Approximate values: calculated results with some random noise added.

The approximate r²SCAN prediction for the lowest energy found at a separation of 4.47 Å relative to the nearest-neighbor pair (charge state 0) of a Ca_Ga-Si_Ga pair in beta-Ga2O3 is 0.13 eV.
For a C_O-v_O pair in monoclinic HfO2, the approximate r²SCAN lowest energy found at a separation of 4.72 Å relative to the nearest-neighbor pair (charge state 0) is 1.64 eV.
The table lists the approximate r²SCAN lowest energy found at a separation of 5.87 Å relative to the nearest-neighbor pair (charge state -2) for Si on In's site next to a vacancy of In in CuAu-I ordered InGaAs2 (P-4m2, an ordered alloy) as about 0.06 eV.
The table lists the approximate r²SCAN lowest energy found at a separation of 3.91 Å relative to the nearest-neighbor pair (charge state +2) for an O_N-P_Si pair in β-N4Si3 as -0.64 eV.
If approximate r²SCAN is used for an As_Si-v_C pair in 4H-CSi (P6_3mc), the resulting lowest energy found at a separation of 3.61 Å relative to the nearest-neighbor pair (charge state +1) is about 1.76 eV.
With the approximate r²SCAN functional, the lowest energy found at a separation of 4.21 Å relative to the nearest-neighbor pair (charge state 0) for Ti on Mg's site next to a vacancy of Mg in MgO (Fm-3m) works out to 0.13 eV.
If approximate r²SCAN is used for an Al_C-P_C pair in cubic diamond (C), the resulting lowest energy found at a separation of 2.95 Å relative to the nearest-neighbor pair (charge state 0) is about -1.54 eV.
The approximate r²SCAN value of the lowest energy found at a separation of 4.02 Å relative to the nearest-neighbor pair (charge state -2) for C on O's site next to Ti on Hf's site in monoclinic HfO2 (P21/c) is 0.63 eV.
Turning to a N_O-Y_La pair in hexagonal La2O3, the approximate r²SCAN lowest energy found at a separation of 5.15 Å relative to the nearest-neighbor pair (charge state -1) amounts to about -0.1 eV.
Approximate r²SCAN puts the lowest energy found at a separation of 4.77 Å relative to the nearest-neighbor pair (charge state +4) for a W_Hf-v_O pair in monoclinic HfO2 at 0.03 eV.
